Surrogate-model predictions

With estimated r²SCAN+rVV10, we obtain for hexagonal Ti2GaC (0001) grown on γ′-Cu3Al (001) an interfacial work of separation of 4.1 J/m^2. Calculations on tetragonal BiOI (001) grown on trigonal Nd2O2S (0001) with estimated r²SCAN+rVV10 yield an interfacial work of separation of 0.32 J/m^2. Calculations on monoclinic NbAs2 (001) grown on cubic Ar (100) with estimated r²SCAN+rVV10 (remark: this method failed a lab check: work of separation) yield an interfacial work of separation of 0.18 J/m^2. With estimated r²SCAN+rVV10, we obtain for Fm-3m LaS(100) on F-43m NbFeSb(100) (remark: this method failed a lab check: work of separation) an interfacial work of separation of 2.18 J/m^2. Calculations on Pm-3m Ni3Si(110) on I4/mmm Ba2SnO4(001) with estimated r²SCAN+rVV10 (remark: this method failed a lab check: work of separation) yield an interfacial work of separation of 1.56 J/m^2. Calculations on tetragonal BaMoO4 (112) grown on rhombohedral CdCN2 (11-20) with estimated r²SCAN+rVV10 yield an interfacial work of separation of 0.74 J/m^2. With estimated r²SCAN+rVV10, we obtain for β′-NbRu (101) grown on tetragonal Nb3Si2 (110) an interfacial work of separation of 4.52 J/m^2. Calculations on Fm-3m ScSe(100) on Cmcm CrB(010) with estimated r²SCAN+rVV10 yield an interfacial work of separation of 2.26 J/m^2. Calculations on orthorhombic ScGe (010) grown on tetragonal TaMoN (001) with estimated r²SCAN+rVV10 yield an interfacial work of separation of 1.65 J/m^2. With estimated r²SCAN+rVV10, we obtain for tetragonal KGa3 (112) grown on tetragonal BaZrN2 (001) an interfacial work of separation of 0.93 J/m^2. Calculations on Be(0001) on B-ended Ta2B(001) (CuAl2 structure) with estimated r²SCAN+rVV10 (remark: this method has passed no lab check, and failed one on pairs that react) yield an interfacial work of separation of 3.86 J/m^2. Calculations on cubic NaCl (110) grown on orthorhombic CaTiO3 (001) with estimated r²SCAN+rVV10 yield an interfacial work of separation of 0.87 J/m^2.